Surrogate-model predictions

* Ccce AuSn4(001) on P42/mnm MgF2(110): ML-predicted r²SCAN+rVV10 (remark: this method failed a lab check: work of separation) work per unit area to separate the interface into two free surfaces 0.34 J m-2
* film of AlN(112̄0) [P6₃mc] on WS₂(0001) [P6₃/mmc]: ML-predicted r²SCAN+rVV10 work per unit area to separate the interface into two free surfaces 0.41 J m-2
* film of IrGe₄(0001) [P3₁21] on Ni₃Sn₄(100) [C2/m]: ML-predicted r²SCAN+rVV10 work per unit area to separate the interface into two free surfaces 2.63 J m-2
* film of Al(111) [Fm3̄m] on KLaTe₂(0001) [R3̄m]: ML-predicted r²SCAN+rVV10 (remark: this method failed a lab check: work of separation) work per unit area to separate the interface into two free surfaces 0.21 J m-2
* P63/mmc Tl(10-10) on P63/mmc Na3Sb(0001): ML-predicted r²SCAN+rVV10 (remark: this method failed a lab check: work of separation) work per unit area to separate the interface into two free surfaces 0.52 J m-2
* film of YGe(111) [Cmcm] on Rh(100) [Fm3̄m]: ML-predicted r²SCAN+rVV10 work per unit area to separate the interface into two free surfaces 3.83 J m-2
* film of MgAl₂O₄(100) [Fd3̄m] on RuSe₂(100) [Pa3̄]: ML-predicted r²SCAN+rVV10 work per unit area to separate the interface into two free surfaces 1.56 J m-2
* P4/mmm TaRu(110) on R-3 Y6WO12(10-11): ML-predicted r²SCAN+rVV10 (remark: this method failed a lab check: work of separation) work per unit area to separate the interface into two free surfaces 2.64 J m-2
* film of TaNi₂(001) [I4/mmm] on Ni₃Se₂(101̄1) [R32]: ML-predicted r²SCAN+rVV10 work per unit area to separate the interface into two free surfaces 2.58 J m-2
* film of MnSe(100) [Fm3̄m] on Er₂O₂Se(011̄1) [P3̄m1]: ML-predicted r²SCAN+rVV10 work per unit area to separate the interface into two free surfaces 1 J m-2
* film of Co(111) [Fm3̄m] on GeO₂(100) [P4₂/mnm]: ML-predicted r²SCAN+rVV10 (remark: this method failed a lab check: work of separation) work per unit area to separate the interface into two free surfaces 1.29 J m-2
* film of YbPd(110) [Pm3̄m] on ZrGe₂(021) [Cmcm]: ML-predicted r²SCAN+rVV10 work per unit area to separate the interface into two free surfaces 2.05 J m-2
* P63/mmc Ru(0001) on R-3m CdCN2(11-20): ML-predicted r²SCAN+rVV10 (remark: this method failed a lab check: work of separation) work per unit area to separate the interface into two free surfaces 1.63 J m-2
* film of LaPb₃(110) [Pm3̄m] on CuInTe₂(110) [I4̄2d]: ML-predicted r²SCAN+rVV10 (remark: this method failed a lab check: work of separation) work per unit area to separate the interface into two free surfaces 1 J m-2
* Fm-3m Ca(110) on Ibam SiS2(100): ML-predicted r²SCAN+rVV10 (remark: this method failed a lab check: work of separation) work per unit area to separate the interface into two free surfaces 0.52 J m-2
* film of MoO₂(100) [P4₂/mnm] on RhSi(100) [P2₁3]: ML-predicted r²SCAN+rVV10 work per unit area to separate the interface into two free surfaces 1.38 J m-2
* Re(0001) on a ZnF₂(100) (rutile structure) substrate: ML-predicted r²SCAN+rVV10 (remark: this method has passed no lab check, and failed one on pairs that react) reversible work per unit area to separate the interface into two free surfaces 0.78 J m-2
* film of LaZn(100) [Pm3̄m] on Sr₂Nb₅O₉(001) [P4/mmm]: ML-predicted r²SCAN+rVV10 work per unit area to separate the interface into two free surfaces 2.21 J m-2
* film of LaPb₃(110) [Pm3̄m] on BaZrN₂(001) [P4/nmm]: ML-predicted r²SCAN+rVV10 (remark: this method failed a lab check: work of separation) work per unit area to separate the interface into two free surfaces 0.76 J m-2
* film of GdTaO₄(111̄) [P2/c] on LiOH(001) [P4/nmm]: ML-predicted r²SCAN+rVV10 work per unit area to separate the interface into two free surfaces 0.78 J m-2
* film of YRh₂(100) [Fd3̄m] on BiVO₄(010) [C2/c]: ML-predicted r²SCAN+rVV10 (remark: this method failed a lab check: work of separation) work per unit area to separate the interface into two free surfaces 2.16 J m-2
* film of Hf₃Te₂(001) [I4/mmm] on VTc(111) [Pm3̄m]: ML-predicted r²SCAN+rVV10 work per unit area to separate the interface into two free surfaces 1.96 J m-2
* film of SrBi₂Ta₂O₉(110) [Cmc2₁] on GdNbO₄(010) [C2/c]: ML-predicted r²SCAN+rVV10 work per unit area to separate the interface into two free surfaces 0.9 J m-2
* film of Sc₂Se₃(001) [Fddd] on CuCl(110) [F4̄3m]: ML-predicted r²SCAN+rVV10 work per unit area to separate the interface into two free surfaces 0.91 J m-2
* film of Ru(101̄0) [P6₃/mmc] on V₂GaC(0001) [P6₃/mmc]: ML-predicted r²SCAN+rVV10 work per unit area to separate the interface into two free surfaces 6.01 J m-2
* C2/m Ni3Sn4(100) on R-3m MgCN2(01-12): ML-predicted r²SCAN+rVV10 (remark: this method failed a lab check: work of separation) work per unit area to separate the interface into two free surfaces 0.94 J m-2
* Pbam Y4C5(110) on R3m InSe(0001): ML-predicted r²SCAN+rVV10 (remark: this method failed a lab check: work of separation) work per unit area to separate the interface into two free surfaces 0.89 J m-2
* I-42d CuAlS2(101) on P-3m1 HfS2(0001): ML-predicted r²SCAN+rVV10 work per unit area to separate the interface into two free surfaces 0.25 J m-2
* film of ZnGa₂Se₄(100) [I4̄] on Cu₂WS₄(001) [I4̄2m]: ML-predicted r²SCAN+rVV10 work per unit area to separate the interface into two free surfaces 0.19 J m-2
* film of ZrTe₂(0001) [P3̄m1] on Hf₃Te₂(001) [I4/mmm]: ML-predicted r²SCAN+rVV10 work per unit area to separate the interface into two free surfaces 0.33 J m-2
* film of V₂AlC(0001) [P6₃/mmc] on GeO₂(101̄0) [P3₁21]: ML-predicted r²SCAN+rVV10 (remark: this method failed a lab check: work of separation) work per unit area to separate the interface into two free surfaces 4.27 J m-2
* film of LaMg₃(100) [Fm3̄m] on BaO(100) [Fm3̄m]: ML-predicted r²SCAN+rVV10 (remark: this method failed a lab check: work of separation) work per unit area to separate the interface into two free surfaces 1.26 J m-2